Estimated by a model fitted to DFT

| Formula | Functional | Remark | Result |
|---|---|---|---|
| film of Hf(10-11) [P6_3/mmc] on V2AlC(0001) [P6_3/mmc] | ML-predicted r2SCAN+rVV10 | - | separation work 4.27 J/m2 |
| film of VB2(10-12) [P6/mmm] on Cs2O(0001) [R-3m] | ML-predicted r2SCAN+rVV10 | this method failed a lab check: work of separation | separation work 0.67 J/m2 |
| interface between Cr(110) and Mg-terminated KMgF3(001) | ML-predicted r2SCAN+rVV10 | this method failed a lab check: a work of adhesion's change between two substrates | ideal work of separation (W_sep) 0.6 J/m2 |
| Zr(0001) on NiGe(011) (MnP structure) | ML-predicted r2SCAN+rVV10 | this method has passed no lab check, and failed one on pairs that react | ideal work of separation (W_sep) 3.75 J/m2 |
| film of CoPt(100) [P4/mmm] on YOF(0001) [R-3m] | ML-predicted r2SCAN+rVV10 | this method failed a lab check: work of separation | separation work 0.65 J/m2 |
| interface between Pt3Sn(111) and SnO2(101) | ML-predicted r2SCAN+rVV10 | this method failed a lab check: a work of adhesion's change between two substrates | ideal work of separation (W_sep) 2 J/m2 |
| P-3m1 Ag2F(01-11) on C2/m Hf2Te(001) | ML-predicted r2SCAN+rVV10 | - | separation work 1.56 J/m2 |
| Rh(111) on NaTaO3(010) (orthorhombic perovskite structure) | ML-predicted r2SCAN+rVV10 | this method failed a lab check: a work of adhesion's change between two substrates | ideal work of separation (W_sep) 0.8 J/m2 |
| film of Mg(10-11) [P6_3/mmc] on Pt(110) [Fm-3m] | ML-predicted r2SCAN+rVV10 | - | separation work 4.35 J/m2 |
| film of CuGaSe2(110) [I-42d] on Sr2Nb2O7(010) [Cmc2_1] | ML-predicted r2SCAN+rVV10 | - | separation work 0.74 J/m2 |
| P6/mmm TaB2(0001) on P4/nmm TaMoN(001) | ML-predicted r2SCAN+rVV10 | - | separation work 3.03 J/m2 |
| Fm-3m HoTe(100) on I4/mmm TiAl3(001) | ML-predicted r2SCAN+rVV10 | - | separation work 1.6 J/m2 |
| film of ZrTe3(10-1) [P2_1/m] on MnSb(10-10) [P6_3/mmc] | ML-predicted r2SCAN+rVV10 | - | separation work 0.95 J/m2 |
| film of HfSi(001) [Pnma] on WSi2(110) [I4/mmm] | ML-predicted r2SCAN+rVV10 | - | separation work 3.17 J/m2 |
| film of HfS2(0001) [P-3m1] on CdF2(111) [Fm-3m] | ML-predicted r2SCAN+rVV10 | - | separation work 0.36 J/m2 |
| film of Ti3AlN(100) [Pm-3m] on CaF2(110) [Fm-3m] | ML-predicted r2SCAN+rVV10 | this method failed a lab check: work of separation | separation work 0.81 J/m2 |